Crystal & Symmetry & System & Method & E$_{surf}$ [J/m2] \\
\hline
scandium telluride ScTe$_{2}$ & Cmmm & (010)-oriented surface & ML-r2SCAN meta-GGA & 0.2 \\